Machine-learning estimates for materials that may not exist

Calculations on Y2Pd6Ga [C2/m] with ML-r²SCAN yield an imaginary dielectric function ε_2 (interband only) at 0.5 eV of 59.
With ML-r²SCAN, we obtain for Ta₂Hf₂MgC₂ [P-3m1, trigonal] an imaginary dielectric function ε_2 (interband only) at 0.5 eV of 46.
Calculations on AlPt₅Sb [P4/mmm, tetragonal] with ML-r²SCAN yield an imaginary dielectric function ε_2 (interband only) at 0.5 eV of 19.7.
With ML-r²SCAN, we obtain for Sn₃Sr₇SbN [Amm2, orthorhombic] an imaginary dielectric function ε_2 (interband only) at 0.5 eV of 6.0.
With ML-r²SCAN, we obtain for PdAg₇ [Fm-3m, cubic] an imaginary dielectric function ε_2 (interband only) at 0.5 eV of 47.
With ML-r²SCAN, we obtain for Ni2AgAl7 [P-4m2] an imaginary dielectric function ε_2 (interband only) at 0.5 eV of 67.
Calculations on PtNiSc₄Hf₂Y [Cmmm, orthorhombic] with ML-r²SCAN yield an imaginary dielectric function ε_2 (interband only) at 0.5 eV of 67.
With ML-r²SCAN, we obtain for Pd₁₀ErSi₂ [P4/nmm, tetragonal] an imaginary dielectric function ε_2 (interband only) at 0.5 eV of 60.